an ML model of a learned potential gives non-crystalline silicon tantalum magnesium oxynitride (Si0.43Ta0.39Mg0.18O1.159N0.571) a mass density (ρ) of 5.12 g/cm3.
ML-r2SCAN+rVV10 with HSE06 band edges predicts that the TiTe2–1L-PtSe2 interface (remark: this method failed a lab check) has a barrier height ΦBn of 0.89 eV.
ML-r2SCAN+rVV10 gives bilayer Co3Te4 (remark: this method failed a lab check) an interfacial work of separation of 0.558 J/m^2.
ML-DFT-HSE06 gives NaFeTi2O6 (sodium iron titanium oxide) (C2/c) an estimated band gap of 3.94 eV.
ML-DFT-r2SCAN gives intermetallic Pu2Rh2Zn (Immm) an E_f of -0.63 eV atom⁻¹.
ML-DFT-r2SCAN predicts that a neutral S vacancy defect in Ag2S5Se4Sr3ThY2 (C2/m) (S-rich) has a defect formation energy of 3.76 eV.
ML-r2SCAN with hybrid band edges gives 1L-WSe2 covered by a-Si0.7Y0.3O1.85 (remark: a learned potential made the glass; this method failed a lab check) a conduction band offset of Si0.7Y0.3O1.85 with respect to WSe2 of 2.00 eV.
ML-r2SCAN+D3 gives amorphous Ge32Te60Se8 (remark: a learned potential made the glass) an energy of formation of 0.04 eV atom⁻¹.
ML-DFT-r2SCAN predicts that AlMoO6Sb(0001) surface (P-31c) (from the bulk band edges) has an ionization energy of 6.53 eV.
ML-r2SCAN+rVV10 with HSE06 band edges gives Mg vacancy in Mg3TeSe2 (Cc) (remark: further charges may be stable) a transition level ε(-/0) measured from the VBM of 1.32 eV.
ML-r2SCAN+rVV10 gives a rhombohedral CuAlO2 (01-12)/cubic SrF2 (111) junction (remark: this method failed a lab check) a separation work of 0.80 J/m^2.
ML-r2SCAN with HSE06's shift gives non-crystalline Zr0.87Zn0.13O1.87 (remark: a learned potential made the glass; this method failed a lab check) an estimated E_Tauc of 5.07 eV.